Rough figures, taken from calculations and perturbed at random.

Density functional theory with approximate r2SCAN puts the transition level ε(3-/2-) measured from the VBM for the V_Ga–C_As center in zinc blende gallium monoarsenide (F-43m) (remark: C_As–v_Ga can rearrange into a lower defect) at 0.66 eV.
With the approximate r2SCAN functional, the transition level ε(0/+) measured from the VBM for the C_N–C_N center in h-boron nitride (P63/mmc) works out to 0.3 eV.
For a system consisting of the V_Mg–F_O center in rock salt magnesium monoxide, the approximate PBE0 acceptor ionization energy (-/0) is 0.99 eV.
Approximate HSE06 predicts the acceptor ionization energy (-/0) for the Li_Ga–As_N center in α-gallium mononitride (remark: As_N–Li_Ga can rearrange into a lower defect) to be about 1.48 eV.
